Learned estimates of DFT results for materials that may not exist.

ZnK6Te4 (P6_3mc)
functional: ML-DD-r2SCANH with spin-orbit coupling
energy by which the lowest direct gap exceeds the band gap with the DD-r2SCANH functional: 0.00 eV

Zn3LaAs3 (P6_3/mmc)
functional: ML-DD-r2SCANH
energy by which the lowest direct gap exceeds the band gap with the DD-r2SCANH functional: 0.63 eV

NiB2O6H4 (C2/c)
functional: ML-DD-r2SCANH
energy by which the lowest direct gap exceeds the band gap with the DD-r2SCANH functional: 0.05 eV

KLuMg6Se4S4 (P-3m1)
functional: ML-DD-r2SCANH with spin-orbit coupling
energy by which the lowest direct gap exceeds the band gap with the DD-r2SCANH functional: 0.35 eV

YGeO2(VO4) (P21/m)
functional: ML-DD-r2SCANH with spin-orbit coupling
energy by which the lowest direct gap exceeds the band gap with the DD-r2SCANH functional: 0.04 eV

AlMg2KSe4 (Pm)
functional: ML-DD-r2SCANH with spin-orbit coupling
energy by which the lowest direct gap exceeds the band gap with the DD-r2SCANH functional: 0.00 eV

Mn2BaSb2 (I4/mmm)
functional: ML-DD-r2SCANH with spin-orbit coupling
energy by which the lowest direct gap exceeds the band gap with the DD-r2SCANH functional: 0.12 eV

CNGS (R3)
functional: ML-DD-r2SCANH with spin-orbit coupling
energy by which the lowest direct gap exceeds the band gap with the DD-r2SCANH functional: 0.04 eV

HgBiSbS4 (C2/m)
functional: ML-DD-r2SCANH with spin-orbit coupling
energy by which the lowest direct gap exceeds the band gap with the DD-r2SCANH functional: 0.13 eV

Zn4OS3 (P-43m)
functional: ML-DD-r2SCANH with spin-orbit coupling
energy by which the lowest direct gap exceeds the band gap with the DD-r2SCANH functional: 0.00 eV

KCdSi2AgO6 (Fdd2)
functional: ML-DD-r2SCANH
energy by which the lowest direct gap exceeds the band gap with the DD-r2SCANH functional: 0.06 eV

Ca5Mg7O12 (P-3m1)
functional: ML-DD-r2SCANH with spin-orbit coupling
energy by which the lowest direct gap exceeds the band gap with the DD-r2SCANH functional: 0.00 eV